Surrogate-model predictions

compound, theory, remark, work of separation [J/m^2]
interface between Re(0001) and MoSi-terminated Mo3Si(001), estimated r2SCAN+rVV10, "this method has passed no lab check, and failed one on pairs that react", 4.91
MnPd(110)/Cu3Al(021) interface, estimated r2SCAN+rVV10, -, 3.02
Be(0001) on CaMoO4(001) (scheelite structure), estimated r2SCAN+rVV10, this method failed a lab check: a work of adhesion's change between two substrates, 0.51
Na(100)/ZnSnP2(110) interface, estimated r2SCAN+rVV10, this method failed a lab check: work of separation, 1.29